Surrogate-model predictions

[ML-r2SCAN+rVV10] film of cubic Rh2P(111) on hexagonal Na3As(0001) (remark: this method failed a lab check: work of separation): interfacial work of separation = 1.09 J m-2
[ML-r2SCAN+rVV10] film of orthorhombic Ti6Ge5(010) on trigonal HfS2(0001) (remark: this method failed a lab check: work of separation): interfacial work of separation = 0.75 J m-2
[ML-r2SCAN+rVV10] film of cubic Ni3Ge(111) on cubic Cu(110): interfacial work of separation = 3.17 J m-2
[ML-r2SCAN+rVV10] film of orthorhombic BaAg2(011) on orthorhombic SrCO3(001) (remark: this method failed a lab check: work of separation): interfacial work of separation = 1.01 J m-2